These calculated values have been blurred a little, so none is exact

formula & space group & system & method & remark & result \\
\hline
corundum (aluminum oxide) & - & defect pair of Zn on the Al site and Mg on the Al site & approximate HSE & - & (0/−1) CTL below the CBM 7.22 eV \\
HfO$_{2}$ (hafnia) & Pca2$_{1}$, No. 29 & defect pair of a missing O atom and a missing Hf atom & approximate HSE & v_Hf–v_O(-4) may not be converged; v_Hf–v_O(-6) may not be converged & (−4/−6) CTL below the CBM 0.41 eV \\
wurtzite GaN & P63mc & Be on Ga's site next to Cd on Ga's site & approximate HSE & - & (−1/−2) CTL below the CBM 1.79 eV \\